{"compound": "Al2O3 with a crystalline Ti3NbN4 overlayer", "method": "ML-r²SCAN", "remark": "a learned potential made the glass; this method failed a lab check", "effective gate work function φ_m,eff [eV]": 3.42}
{"compound": "Bi3O5", "space_group": "C2/m", "method": "ML-r²SCAN", "predicted bandgap energy [eV]": 0.96}
{"compound": "Zr19Si20", "space_group": "I4/mmm", "method": "ML-r²SCAN", "plasma frequency [eV]": 2.22}
{"compound": "interface of In0.5Ga0.5As0.9375Sb0.0625 with Al0.5625Ga0.4375As0.125Sb0.875, coherently strained to (001)-oriented GaAs", "method": "ML-HSE06 with spin–orbit coupling", "remark": "this method failed a lab check", "valence band offset (In0.5Ga0.5As0.9375Sb0.0625 relative to Al0.5625Ga0.4375As0.125Sb0.875) [eV]": -0.51}